Output of a DFT surrogate for possibly hypothetical materials

ML-r2SCAN run on Bi2MgTiO6 [R3] finished: K/μ = 2.4
ML-r2SCAN run on orthorhombic Sr12Zn9Ag3P4Ru6 [Pmm2, orthorhombic] finished: K/μ = 2.0
ML-r2SCAN+rVV10 run on Ba6PoTe3S5 [C2/m] finished: K/μ = 1.9
ML-r2SCAN run on tetragonal Sc3Ir2Pd [P-42c, tetragonal] finished: K/μ = 2.8
ML-r2SCAN run on tetragonal ScRhSi [I41/a, tetragonal] finished: K/μ = 2.1
ML-r2SCAN run on monoclinic Ag13Al5 [P21/c, monoclinic] finished: K/μ = 3.2
ML-r2SCAN run on tetragonal Zr9N2Ga [P4/mmm, tetragonal] finished: K/μ = 2.1
ML-r2SCAN+U run on tetragonal CaMnAl2O6 [P42mc, tetragonal] finished: K/μ = 1.7
ML-r2SCAN run on hexagonal ThPtIn [P-62m, hexagonal] finished: K/μ = 2.6
ML-r2SCAN run on orthorhombic Hf2TaFe2 [Immm, orthorhombic] finished: K/μ = 2.8
ML-r2SCAN run on orthorhombic SrAl2S4 (strontium thioaluminate) [Cccm, orthorhombic] finished: K/μ = 1.6
ML-r2SCAN+U run on monoclinic CoMo3(PO4)4 [Pm, monoclinic] finished: K/μ = 1.5
ML-r2SCAN run on Ta6SiIr [Pm-3] finished: K/μ = 2.1
ML-r2SCAN run on cubic La4CuGa12 [Im-3m, cubic] finished: K/μ = 1.6
ML-r2SCAN run on cubic MnCoPdAs [F-43m, cubic] finished: K/μ = 4.1
ML-r2SCAN run on orthorhombic Er3Pt3Al8 [Immm, orthorhombic] finished: K/μ = 1.7
ML-r2SCAN run on monoclinic Fe3Mn3B2 [P21, monoclinic] finished: K/μ = 1.5
ML-r2SCAN run on tetragonal CaP2O4 [P42/mbc, tetragonal] finished: K/μ = 2.5
ML-r2SCAN+rVV10 run on monoclinic C2H10U2Cl10N2 [C2/c, monoclinic] finished: K/μ = 2.6
ML-r2SCAN run on tetragonal SrNi2RuC [P4/mmm, tetragonal] finished: K/μ = 2.2
ML-r2SCAN run on YLaPtAl [Amm2] finished: K/μ = 3.3
ML-r2SCAN run on orthorhombic LuNiSn4 [Cmmm, orthorhombic] finished: K/μ = 2.1
ML-r2SCAN run on triclinic W2Al3Ge [P1, triclinic] finished: K/μ = 1.7
ML-r2SCAN run on tetragonal SrPt2Si2C [I4/mmm, tetragonal] finished: K/μ = 2.4
ML-r2SCAN run on rhombohedral Sr3Pd7Cu2 [R-3m, rhombohedral] finished: K/μ = 2.6
ML-r2SCAN run on Cr14TcPt [P4/mmm] finished: K/μ = 1.09
ML-r2SCAN run on Rh3In7 [Im-3m] finished: K/μ = 2.8
ML-r2SCAN run on SnGe [P63mc] finished: K/μ = 1.5
ML-r2SCAN run on orthorhombic Sr4Mg3Ga [Pmm2, orthorhombic] finished: K/μ = 1.9
ML-r2SCAN run on orthorhombic MgGaSi2Ir6Pt6 [Amm2, orthorhombic] finished: K/μ = 2.6
ML-r2SCAN run on trigonal Ga7Sc2 [P-3m1, trigonal] finished: K/μ = 2.8
ML-r2SCAN run on orthorhombic Fe3Co3Ir2 [Amm2, orthorhombic] finished: K/μ = 2.3